Within ML-r2SCAN meta-GGA, a Sr2Ir3AuSb4(112) slab (space group P-4m2) is found to have a work function of 4.0 eV.

Within ML-r2SCAN meta-GGA, CaEu2Sc6Se8S4 (space group Cc) is found to have a hole mass of 32 m_e.

Within ML-HSE06 hybrid DFT, C16H10FeCl2N10S2 (space group P-1) is found to have a predicted band gap of 2.5 eV.

Within ML-r2SCAN meta-GGA, Bi6IrO12 (space group R-3) is found to have a predicted band gap of 0.6 eV.

Within ML-HSE06 on a learned potential's paths, Al migration by the vacancy mechanism in La2BeAl2O7 (space group P-421m) (charge: 2, path: the easiest) is found to have a migration barrier of 1.8 eV.

Y (0001)/ZrO2 (−111) (baddeleyite structure) was studied in ML-r2SCAN+rVV10 (remark: this method failed a lab check), where its work of separation equals 2.1 J/m².

Within ML-r2SCAN meta-GGA, Sr2Ag(AsO4)2 (space group C2/m) is found to have a hole mass of 4 m_e.

MgPd5Sr (space group P4/mmm) was studied in ML-r2SCAN meta-GGA, where its shear modulus equals 33 GPa.

largely disordered Al3Ir on amorphous ZrO2 with 7 O/nm² between them was studied in ML-r2SCAN meta-GGA (remark: a learned potential made the glass; this method failed a lab check), where its effective work function equals 3.5 eV.

Zn5O2(AsO4)2 (space group P-1) was studied in ML-HSE06, on the structure from r2SCAN+U, where its electronic permittivity in HSE06 equals 3.4.

Within ML-r2SCAN meta-GGA, ZnTc2O8 (space group P-3m1) is found to have an energy of formation of -1.6 eV/atom.

amorphous Al2O3 with a crystalline MoTaN2 overlayer, interfacial oxygen 4.5 nm⁻² was studied in ML-r2SCAN meta-GGA (remark: a learned potential made the glass; this method failed a lab check), where its effective work function equals 4.9 eV.

Within ML-r2SCAN meta-GGA, Zr2Rh2In (space group P4/mbm) is found to have a predicted band gap of 0.0 eV.

CsLiCaIrF8 (space group P312) was studied in ML-HSE06 hybrid DFT, where its predicted band gap equals 2.3 eV.

Within ML-r2SCAN+rVV10, Ga4GeSiAs4 (space group Imm2) (remark: without LO-TO splitting) is found to have a top optical phonon of 385 cm-1.

Within ML-r2SCAN+rVV10, MgSc2Se4 (space group P-1) is found to have a mean lattice thermal conductivity with one isotope of each element at 300 K by the Boltzmann equation in r2SCAN of 4 W/(m K).